# Properties predicted by machine learning for real and hypothetical materials (not first-principles results)

At the ML-DD-RSH-CAM with spin-orbit coupling level, Ba6GeO8 (P63mc, #186) shows a predicted band gap E_g of 4.79 eV.
At the ML-HSE06 hybrid DFT level, Na4PbCrO6 (C2, #5) shows a predicted band gap E_g of 2.56 eV.
At the ML-DD-r²SCANH with spin-orbit coupling level, InAl3Sb4 (Pmm2, #25) shows a predicted band gap E_g of 1.31 eV.
At the ML-HSE06 hybrid DFT level, KNaSe3 (Cmc21) shows a predicted band gap E_g of 1.51 eV.
At the ML-HSE06 hybrid DFT level, PbGeClF3 (P213, #198) shows a predicted band gap E_g of 5.06 eV.
According to ML-G0W0 with spin-orbit coupling, Al4GeSb2Se (I-4, #82) has a predicted band gap E_g of 1.65 eV.
At the ML-HSE06 hybrid DFT level, NiBiTe (P21/c, #14) shows a predicted band gap E_g of 0.00 eV.
According to ML-HSE06 hybrid DFT, La2ZrSe5 (Pnma, #62) has a predicted band gap E_g of 1.46 eV.
At the ML-HSE06 hybrid DFT level, La6NiTe9Ir2 (Cmmm) shows a predicted band gap E_g of 0.13 eV.
According to ML-DD-r²SCANH with spin-orbit coupling, Mg2AlVN4 (Pna21, #33) has a predicted band gap E_g of 4.28 eV.
At the ML-HSE06+D3 level, TlIn7Sb24Te48 (Cm, #8) shows a predicted band gap E_g of 0.56 eV.
According to ML-HSE06 hybrid DFT, Co2HfO4 (R-3, #148) has a predicted band gap E_g of 3.93 eV.
According to ML-GW (G0W0 from HSE06), Y2ZnSb (Amm2, #38) has a predicted band gap E_g of 0.32 eV.
According to an ML model of an optimally tuned hybrid with spin-orbit coupling, K6Lu4Hf4S2O15 (C2/m, #12) has a predicted band gap E_g of 5.17 eV.
At the ML-HSE06 hybrid DFT level, Sc6Nb3V5Cu3O32 (P63/m, #176) shows a predicted band gap E_g of 3.28 eV.
According to ML-HSE06 hybrid DFT, BaCa3Zn4O8 (P2, #3) has a predicted band gap E_g of 3.63 eV.